Within ML-DD-RSH-CAM, interstitial H in YCuO2 (space group R-3m) (remark: further charges may be stable) is found to have a (0/-) CTL above the VBM of 3.02 eV.